Estimates for ideal, clean interfaces

Task: estimate the ML-estimated r2SCAN+rVV10 result for Pt₂B(0001) covered by SrHg(110).
Answer: work of separation 2.8 J m-2

Q: What does ML-estimated r2SCAN+rVV10 give for R-3m Sb(0001) on Fm-3m DyH2(111)?
A: The work of separation is 0.8 J m-2.